These notes report only estimates from a machine-learned model of what the named methods would give, not calculations or measurements. Some random noise has been added.

Going by ML-predicted r2SCAN, the work of separation after relaxation for a film of Pd(001) on SnO2(101) (rutile structure) with 5.5 atoms/nm² of C at the interface (remark: not checked against measurements) should be 0.9 J/m2.
Applied to the B_i defect in the interfacial region of La/Si(001) (remark: an idealized interface), ML-predicted r2SCAN gives the best-site segregation energy as -3.9 eV.
The segregation energy (minimum dopant energy over interface sites minus its energy within the semiconductor) obtained with ML-predicted r2SCAN for H at an interstitial site at the junction of Hf and SiGe(001) (remark: an idealized interface) is -1.6 eV.
Evaluating the overall binding energy for the vacancy-dopant cluster In3TeV in Ge (remark: all defects neutral) with ML-predicted HSE06 gives about 5.4 eV.
